According to ML-r2SCAN+rVV10 with HSE06 band edges, a film of palladium (111) on anatase-type titanium dioxide (001) has an electron barrier of 0.67 eV.
According to ML-r2SCAN+rVV10 with HSE06 band edges, a film of tin (100) on barium tungstate (101) has an electron barrier of 2.75 eV.
At the ML-r2SCAN+rVV10 with HSE06 band edges level, Pt3Sn(111) on Sn-ended CaSnO3(010) (orthorhombic perovskite structure) shows an electron barrier of 1.89 eV.
At the ML-r2SCAN+rVV10 with HSE06 band edges level, a film of tantalum (110) on niobium pentoxide (111) shows an electron barrier of 0.27 eV.
At the ML-r2SCAN+rVV10 with HSE06 band edges level, a film of copper (111) on hafnium silicate (101) shows an electron barrier of 3.84 eV.
According to ML-r2SCAN+rVV10 with HSE06 band edges, a film of CuAu (101) on lithium aluminate (100) has an electron barrier of 2.82 eV.
According to ML-r2SCAN+rVV10 with HSE06 band edges, Pt(111) on Ta3N5(011) (pseudobrookite structure) has an electron barrier of 0.57 eV.
At the ML-r2SCAN+rVV10 with HSE06 band edges level, a film of copper (001) on lanthanum oxychloride (001) shows an electron barrier of 1.57 eV.
At the ML-r2SCAN+rVV10 with HSE06 band edges level, a film of niobium (110) on magnesium tungstate (−111) shows an electron barrier of 0.71 eV.
At the ML-r2SCAN+rVV10 with HSE06 band edges level, a film of tungsten (110) on calcium molybdate (112) shows an electron barrier of 0.65 eV.
At the ML-r2SCAN+rVV10 with HSE06 band edges level, CuAu(101) on NaF(110) (rock salt structure) shows an electron barrier of 3.90 eV.
At the ML-r2SCAN+rVV10 with HSE06 band edges level, a film of potassium (110) on yttrium fluoride (010) shows an electron barrier of 1.89 eV.
At the ML-r2SCAN+rVV10 with HSE06 band edges level, Al3Sc(111) on NaTaO3(010) (orthorhombic perovskite structure) shows an electron barrier of 0.08 eV.
According to ML-r2SCAN+rVV10 with HSE06 band edges, a film of cobalt (0001) on thorium dioxide (110) has an electron barrier of 2.95 eV.
According to ML-r2SCAN+rVV10 with HSE06 band edges, a film of CuZn (110) on yttrium tantalate (−111) has an electron barrier of 1.73 eV.
At the ML-r2SCAN+rVV10 with HSE06 band edges level, a film of gallium (010) on magnesium fluoride (110) shows an electron barrier of 2.93 eV.
At the ML-r2SCAN+rVV10 with HSE06 band edges level, a film of nickel (111) on tellurium dioxide (100) shows an electron barrier of 1.95 eV.
According to ML-r2SCAN+rVV10 with HSE06 band edges, a film of sodium (110) on Al2SiO5 (101) has an electron barrier of 1.64 eV.
According to ML-r2SCAN+rVV10 with HSE06 band edges, a film of gallium (010) on potassium chloride (001) has an electron barrier of 3.62 eV.
At the ML-r2SCAN+rVV10 with HSE06 band edges level, a film of platinum (001) on yttrium oxyfluoride (0001) shows an electron barrier of 4.26 eV.
At the ML-r2SCAN+rVV10 with HSE06 band edges level, a film of antimony (0001) on Zr-terminated strontium zirconate (101) shows an electron barrier of 2.84 eV.
At the ML-r2SCAN+rVV10 with HSE06 band edges level, a film of ruthenium (0001) on potassium bromide (110) shows an electron barrier of 2.08 eV.
According to ML-r2SCAN+rVV10 with HSE06 band edges, a film of beryllium (0001) on Si-terminated lanthanum oxyorthosilicate (010) has an electron barrier of 2.43 eV.
According to ML-r2SCAN+rVV10 with HSE06 band edges, a film of copper (111) on hafnium silicate (100) has an electron barrier of 2.67 eV.
At the ML-r2SCAN+rVV10 with HSE06 band edges level, a film of thallium (0001) on strontium fluoride (111) shows an electron barrier of 3.02 eV.
At the ML-r2SCAN+rVV10 with HSE06 band edges level, a film of indium (101) on lanthanum indate (010) shows an electron barrier of 1.53 eV.
At the ML-r2SCAN+rVV10 with HSE06 band edges level, Pd(111) on Zr-ended CaZrO3(010) (orthorhombic perovskite structure) shows an electron barrier of 2.94 eV.
At the ML-r2SCAN+rVV10 with HSE06 band edges level, W(110) on SrO-ended SrTiO3(001) (cubic perovskite structure) shows an electron barrier of 0.05 eV.
At the ML-r2SCAN+rVV10 with HSE06 band edges level, a film of tantalum (110) on tin dioxide (100) shows an electron barrier of -0.48 eV.
At the ML-r2SCAN+rVV10 with HSE06 band edges level, Ru(0001) on CuAlO2(01−12) (delafossite structure) shows an electron barrier of 1.85 eV.
According to ML-r2SCAN+rVV10 with HSE06 band edges, a film of palladium (001) on sodium tantalate (120) has an electron barrier of 0.82 eV.
At the ML-r2SCAN+rVV10 with HSE06 band edges level, a film of gold (111) on calcium zirconate (001) shows an electron barrier of 2.66 eV.